Compound, Symmetry, Functional, Refractive index at long wavelengths
tetragonal Al2Se2S, I4_1md, ML-r2SCAN+rVV10 shifted to the HSE06 gap, 2.16
NH4NiBP2O8(OH), P21/c, ML-r2SCAN+U shifted to the HSE06 gap, 1.582
rhombohedral magnesium zinc selenide Mg4ZnSe5, R3m, ML-r2SCAN shifted to the HSE06 gap, 2.15
monoclinic Ba3MnAs2O9, C2/c, ML-r2SCAN+U shifted to the HSE06 gap, 1.84
orthorhombic Zn3AlPS3, Amm2, ML-r2SCAN shifted to the HSE06 gap, 2.40
Na2Y2PuIn6Te3S9, C2/m, ML-r2SCAN+rVV10 shifted to the HSE06 gap, 2.75
monoclinic BaSn3(P2O7)2, P2_1/c, ML-r2SCAN shifted to the HSE06 gap, 1.82
monoclinic titanium cobalt bismuth oxide TiCoBiO5, Cm, ML-r2SCAN+U shifted to the HSE06 gap, 2.38
monoclinic C4H2TlCl3O4, P2_1/c, ML-r2SCAN+rVV10 shifted to the HSE06 gap, 1.78
triclinic C32H32CuN2O10, P-1, ML-r2SCAN+rVV10 shifted to the HSE06 gap, 1.72
monoclinic AcSbF8, P2_1/m, ML-r2SCAN shifted to the HSE06 gap, 1.472
cubic Mo2Se3S3, P2_13, ML-r2SCAN shifted to the HSE06 gap, 3.24
hexagonal AgAsO3, P6_3, ML-r2SCAN shifted to the HSE06 gap, 2.00
orthorhombic rubidium lithium calcium bromide Rb2LiCaBr5, Cmc2_1, ML-r2SCAN+rVV10 shifted to the HSE06 gap, 1.70
orthorhombic lanthanum gallium tungsten oxide La4Ga2W6O27, Pbcn, ML-r2SCAN shifted to the HSE06 gap, 1.86
cubic lithium aluminum gallium silicide Li5Al3Ga2Si5, F-43m, ML-r2SCAN shifted to the HSE06 gap, 4.11
rhombohedral Ca6OF11, R3m, ML-r2SCAN+U shifted to the HSE06 gap, 1.478
monoclinic C13H9CoN5S5, C2/c, ML-r2SCAN+rVV10 shifted to the HSE06 gap, 2.00
monoclinic gallium tin fluoride GaSnF4, C2/m, ML-r2SCAN shifted to the HSE06 gap, 1.75
monoclinic sodium selenide NaSe3, C2, ML-r2SCAN+rVV10 shifted to the HSE06 gap, 3.00
tetragonal rubidium lanthanum iodide Rb3LaI6, P4_2/m, ML-r2SCAN+rVV10 shifted to the HSE06 gap, 1.86
orthorhombic copper magnesium zinc oxide CuMg14ZnO16, Pmmm, ML-r2SCAN shifted to the HSE06 gap, 1.77
rhombohedral manganese iron cobalt oxide Mn4FeCo3O12, R3c, ML-r2SCAN+U shifted to the HSE06 gap, 2.59
monoclinic sodium thallium tantalum oxide Na4TlTaO6, C2, ML-r2SCAN shifted to the HSE06 gap, 1.93
orthorhombic nickel iron gallium oxide NiFeGaO4, Imma, ML-r2SCAN+U shifted to the HSE06 gap, 2.10
triclinic C21H18O7, P1, ML-r2SCAN+rVV10 shifted to the HSE06 gap, 1.77
monoclinic Na3CaPu2Si3N10, C2/m, ML-r2SCAN shifted to the HSE06 gap, 2.54
monoclinic strontium calcium silver oxide Sr3CaAg2O10, P2_1/m, ML-r2SCAN shifted to the HSE06 gap, 2.39
monoclinic Ca3SnGe2O9, P2_1/c, ML-r2SCAN shifted to the HSE06 gap, 1.81
rhombohedral copper zinc vanadium oxide CuZnVO4, R3, ML-r2SCAN+U shifted to the HSE06 gap, 2.34
triclinic TlRe6Se8Cl3, P-1, ML-r2SCAN shifted to the HSE06 gap, 3.01
cubic intermetallic BaSrSn, F-43m, ML-r2SCAN shifted to the HSE06 gap, 3.25